Estimated by a model fitted to DFT

cubic Ba₃SnO(100)/monoclinic InNbO₄(110) by estimated r2SCAN+rVV10 (remark: this method failed a lab check: work of separation) => W_sep 2.5 J/m²
Fd-3m MgCu2(111) on Pnma NiGe(011) by estimated r2SCAN+rVV10 => W_sep 2.6 J/m²
cubic Ir(111)/HfO₂(110) (Pca2₁) by estimated r2SCAN+rVV10 (remark: this method failed a lab check: work of separation) => W_sep 2 J/m²
cubic Pb(100)/monoclinic MgV₂O₆(001) by estimated r2SCAN+rVV10 (remark: this method failed a lab check: work of separation) => W_sep 0.3 J/m²
ZnGa₂O₄(001) (spinel type) covered by Na(110) by estimated r2SCAN+rVV10 (remark: this method failed a lab check: a work of adhesion's change between two substrates) => W_sep 1.3 J/m²
V(110) on CaMoO4(112) (scheelite structure) by estimated r2SCAN+rVV10 (remark: this method failed a lab check: a work of adhesion's change between two substrates) => W_sep 2.2 J/m²
cubic Pt(100)/tetragonal Cu₂ZnSnS₄(001) by estimated r2SCAN+rVV10 (remark: this method failed a lab check: work of separation) => W_sep 2.2 J/m²
cubic SrPd₂(100)/cubic KMgF₃(100) by estimated r2SCAN+rVV10 (remark: this method failed a lab check: work of separation) => W_sep 0.9 J/m²